Surrogate-model predictions

theta-Al$_2$O$_3$ (No. 12), N atom occupying an O lattice site next to an In atom occupying an Al lattice site; ML-HSE06 (remark: shallow levels aren't counted); (+/2+) thermodynamic transition level above the valence band edge 0.45 eV